Estimated by a model fitted to DFT

surrogate HSE06 hybrid DFT gives La on the Hf site neighboring a Ni interstitial defect in ferroelectric orthorhombic HfO2 an association energy (La_Hf′ + Ni_i^{••••} -> (La_Hf-Ni_i)^{•••}, energy cost of separating the pair) of 1.11 eV.